Properties predicted by machine learning (not first-principles results)

[ML-r²SCAN] amorphous Si0.57Co0.24K0.19 (remark: a learned potential made the glass): formation energy = 0.0 eV/atom
[ML-HSE] orthorhombic Y11Ga20AlO48 (F222): predicted band gap = 5.1 eV
[ML-r²SCAN] LaAuAl4 (P4/mmm): predicted band gap = 0.0 eV
[ML-r²SCAN] Fe2Ni7 (Cmmm), (201) surface: adsorption energy of OH by r2SCAN = -0.7 eV
[ML-r²SCAN with hybrid band edges] a-Sb0.7Zr0.3O2.35/GaN interface (remark: a learned potential made the glass; this method failed a lab check): electron barrier = 0.1 eV
[ML-HSE] RaZnOS (Cmcm), O vacancy (remark: further charges may be stable): transition level above valence band (+1/0) = 1.8 eV
[ML-r²SCAN] PbRu gate electrode on a-ZrO2 (remark: a learned potential made the glass): unrelaxed work of separation = 0.2 J/m²
[ML-r²SCAN] trigonal SrB12F12 (P31c): electronic permittivity = 2.6
[ML-r²SCAN+rVV10] bilayer Bi2Te3 (remark: this method failed a lab check): work of separation = 0.30 J/m²
[ML-r²SCAN+rVV10 with HSE06 band edges] R-3 Pd20Te7(01-12) on Fm-3m HfO2(111) (remark: this method failed a lab check): electron barrier = 2.2 eV
[ML-HSE] orthorhombic Ni2MgZr2F14 (Pca2_1): electronic permittivity = 2.2
[an ML model of a dielectric-dependent hybrid+SOC] CaTiO3/K0.5Na0.5Ta0.75Nb0.25O3 interface grown on KTaO3(001) (remark: this method failed a lab check): electron barrier from the first layer into the second = -0.3 eV
[ML-r²SCAN+U] orthorhombic Mg14Mn2CrBi12O36 (Pmn2_1): mean linear thermal expansion at 300 K = 9 ppm/K
[ML-r²SCAN+rVV10] Li3Rb3NiBr8 (R-3m): hole mass = 2.9 m_e
[ML-HSE06+SOC] Hg0.0625Cd0.9375S/Al0.875Ga0.125As0.625Sb0.375 interface grown on Zn0.625Cd0.375Se(001) (remark: this method failed a lab check): electron barrier from the first layer into the second = 1.1 eV
[ML-r²SCAN+rVV10] La4RuAg (F-43m): predicted band gap = 0.0 eV
[ML-r²SCAN] orthorhombic Ba3Al4Fe2F24 (Cmc2_1): static permittivity = 8
[ML-r²SCAN with HSE06 band edges] AlN(0001) contacted by VB2 (remark: this method failed a lab check): electron barrier = 2.8 eV
[an ML model of a dielectric-dependent hybrid+SOC] SrZr0.25Ge0.75O3/PbTiO3 on KTaO3(001) (remark: this method failed a lab check): hole barrier from the first layer into the second = -1.1 eV
[ML-r²SCAN+rVV10 with HSE06 band edges] Fm-3m Al(100) on P-4m2 InGaP2(001) [zincblende (100)] (remark: this method failed a lab check): electron barrier = 1.0 eV
[ML-r²SCAN] tetragonal LaPd4As2 (P4_2/mnm): energy of formation = -0.8 eV per atom
[ML-r²SCAN] Mg3Nb gate electrode on a-Al2O3 (remark: a learned potential made the glass; this method failed a lab check): effective work function = 3.4 eV
[ML-r²SCAN+rVV10] monoclinic K2Ba2ZrMn4As6 (P2_1/c) (remark: without LO-TO splitting): top optical phonon = 261 cm⁻¹
[ML-r²SCAN] monoclinic K2CeCu2Se4 (C2/m): predicted band gap = 0.3 eV
[ML-r²SCAN+rVV10 with HSE06 band edges] Au(001)/BaWO4(101) interface: electron barrier = 3.6 eV
[ML-r²SCAN+U] monoclinic Sn2CoHfO5 (C2/m), 300 K: isotopically pure lattice thermal conductivity = 2.6 W/(m K)
[ML-r²SCAN+rVV10] amorphous In82Cu15Sn3 oxide (remark: a learned potential made the glass): Young's modulus = 106 GPa
[ML-r²SCAN+rVV10] Ga(001) [Cmce] deposited on Mg(0001) [P6_3/mmc], coincidence cell 4 (remark: this method failed a lab check): work of separation = 1.3 J/m²
[ML-r²SCAN+rVV10] Mg2PBr (R-3m), (10-14) surface: surface energy = 0.5 J/m²
[ML-r²SCAN] YGe7 (Fm-3m): resistivity at 300 K = 43 μΩ cm
[ML-r²SCAN] Ti3Rh5 on β-Ga2O3(100): interface energy = -0.4 J/m²
[ML-GW (G₀W₀@r²SCAN)] trigonal SnP2O6 (P3_221): predicted band gap = 6.8 eV